Predictions of a model fitted to DFT for known or invented materials (not first-principles results):

formula	space group	method	estimated band gap [eV]
Cu4B6I4O9	P321	ML-HSE06	3.06